Estimates only: a machine-learned model predicted what each named method would give, and no value below is a calculation or measurement. Some random noise has been added.

Method: ML-r2SCAN; property: interface segregation energy (referenced to the dopant inside the semiconductor, negative if the best interface site attracts it); structure: the Mn_i defect at the interface of CrGe on Si(111) (remark: an idealized interface); value: -2.29 eV.
Modelling an interstitial Ta atom at the interface between WNi4 and Si(001) (remark: an idealized interface) with ML-r2SCAN, one finds that the dopant segregation energy (positive if the dopant prefers the semiconductor interior to every interface site) is -2.45 eV.
Going by ML-r2SCAN, the solute segregation energy (energy with the dopant at its preferred interface site less that with it in the semiconductor) for In on the Si sublattice at an interface site in the HfRu/Si(001) stack (remark: an idealized interface) should be about -1.4 eV.
For a single N interstitial located at the SiGe(110)/VGe2 boundary (remark: an idealized interface), ML-r2SCAN gives the segregation energy (energy change on moving the dopant from inside the semiconductor to its most stable interface site) as -2.4 eV.
Applied to the S interstitial at the plane of contact between V3Rh and Ge(111) (remark: an idealized interface), ML-r2SCAN gives the best-site segregation energy (interface minus semiconductor interior) as -2.27 eV.
The ML-r2SCAN result for the interfacial segregation energy (energy at the preferred interface site, taking the semiconductor interior as zero) of an interface between Sc5Si3 and Ge(001) containing Al on the Ge sublattice (remark: an idealized interface) is -1.3 eV.
Result for the Co interstitial at the Rh2Si/Si(110) interface (remark: an idealized interface), ML-r2SCAN level, interface segregation energy (referenced to the dopant inside the semiconductor, negative if the best interface site attracts it): -2.1 eV.
The segregation energy (best interface site versus semiconductor bulk, negative values favour pile-up) for one Zn atom in place of a host Ge atom at the buried interface of Nb2AlC-covered Ge(110) (remark: an idealized interface), according to ML-r2SCAN, is about -1.0 eV.
For interstitial Zr at the ZrRh3/Si(001) interface (remark: an idealized interface), the bulk-to-interface transfer energy (dopant energy at the best interface site minus that in the semiconductor) at the ML-r2SCAN level of theory is -3.3 eV.
ML-r2SCAN predicts the segregation energy (energy change on moving the dopant from inside the semiconductor to its most stable interface site) for the Mo_i defect at the interface between Hf3Si2 and Si(111) (remark: an idealized interface) to be about -2.27 eV.
Evaluating the segregation energy per atom (most stable interface position minus a position inside the semiconductor) for a substitutional Se atom placed at the amorphous Y0.8Sr0.2O1.4-on-Si(001) interface (remark: an idealized interface; a learned potential made the glass) with ML-r2SCAN gives -1.0 eV.
In this work, the bulk-to-interface segregation energy for an interface between Mo3Ga (relaxed from COD 4003990) and Si(110) containing one W atom in an interstitial position (remark: an idealized interface) at the ML-r2SCAN level is about -2.7 eV.
For the bulk-to-interface transfer energy (dopant energy at the best interface site minus that in the semiconductor) of TiAl (L10) on Si(111) with the Ru_i defect at the interface (remark: an idealized interface), ML-r2SCAN yields -2.28 eV.
